Surrogate-model predictions

Compound & Theory & Remark & Work of separation [J/m²] \\
\hline
Ca$_3$VN$_3$(100) with a Cu(100) overlayer & estimated r2SCAN+rVV10 & this method failed a lab check: work of separation & 1.09 \\
Pd(001)–B-terminated AlB$_2$(0001) interface & estimated r2SCAN+rVV10 & this method has passed no lab check, and failed one on pairs that react & 3.69 \\